Values estimated by a neural network (not first-principles results)

We ran ML-r2SCAN meta-GGA on Sr2Ge(100) surface (space group Pnma) (from the bulk band edges) and found that its E_vac − E_VBM is 2.24 eV.